| compound | space group | functional | remark | highest Γ-point phonon frequency [cm-1] |
|---|---|---|---|---|
| Li8Mn3Si4O15 | Cmc21 | ML-r2SCAN+U | without LO-TO splitting | 1010 |
| BiGaO3 | P21/m, no. 11 | ML-r2SCAN meta-GGA | without LO-TO splitting | 687 |
| Cd2NbVO6 | R3, no. 146 | ML-r2SCAN+U | without LO-TO splitting | 754 |
| InCrSe3 | Pnma, no. 62 | ML-r2SCAN meta-GGA | without LO-TO splitting | 275 |
| FeAlGe | Pnma, no. 62 | ML-r2SCAN meta-GGA | without LO-TO splitting | 364 |
| Mg7Al22O40 | C2, no. 5 | ML-r2SCAN meta-GGA | without LO-TO splitting | 868 |
| La2AgSbO6 | Pbca | ML-r2SCAN+U | without LO-TO splitting | 678 |
| EuTeP3Rh3 | P21/m, no. 11 | ML-r2SCAN meta-GGA | without LO-TO splitting | 411 |
| C12H13BrO3 | P321, no. 150 | ML-r2SCAN+U | without LO-TO splitting | 3138 |
| TiVTeO6 | P-31c, no. 163 | ML-r2SCAN meta-GGA | without LO-TO splitting | 718 |
| BaNa2P10N2 | P212121 | ML-r2SCAN meta-GGA | without LO-TO splitting | 941 |
| Na2Er2B2SeO10 | P21/c, no. 14 | ML-r2SCAN meta-GGA | without LO-TO splitting | 1381 |